Estimates, from a fitted model

# ML-estimated average volume per atom [Å³/atom]; ML-estimated rigidity modulus [gigapascals]; ML-estimated Young's modulus [GPa]; ML-estimated bulk modulus K [GPa]
KNaCu3Mo3O13 14.01, 27, 71, 59
KNdSe₂O₈ (P2₁/c) 14.73, 25, 64, 52
FeCN 9.83, 90, 216, 150
VNb2 16.74, 39, 101, 166
CoGa₂Lu₆ 23.5, 35, 92, 69
MnEuGeSe₄ 26.5, 18, 45.8, 38.2
F₆GaK₂Rb 16.82, 18, 45.9, 37.0
Zr₃Na₁₄K₂O₁₄ 14.61, 33, 82, 59
MnSm₂CaO₆ 12.37, 74, 185, 153
Cs₂W₀.₉₂Hf₀.₀₈Br₆ (Fm-3m) 34.4, 6.3, 16.0, 12.5
Zn₃BiSe₂O₈Br 15.70, 23, 60, 52
La₂P₂O₇ 13.46, 48, 122, 107
Au₆Zn₂Rb₃O₁₂F 16.31, 25, 65, 64
PtSr₂O₃ 15.16, 62, 152, 117
Pb₀.₉₈Sn₀.₀₂ 30.4, 11, 27.3, 41.9
K2.45Cs0.55SiF7 16.09, 13, 33.1, 27.8
DyGePd 19.06, 54, 139, 114
Cs0.25Na1.75Si2S5 24.3, 11, 27.6, 21.2
Sc₁.₈Hf₁.₂BPb 19.04, 66, 164, 100
ZnMg₃ 20.3, 23, 64, 42.1
NdTi 25.7, 21, 54, 50.0
MgBe₄Ho 13.55, 68, 158, 86
CuSbW₂O₈ 12.58, 40, 102, 87
Cs₂H₄INBr₅O₃ 23.5, 4.8, 12.3, 11.1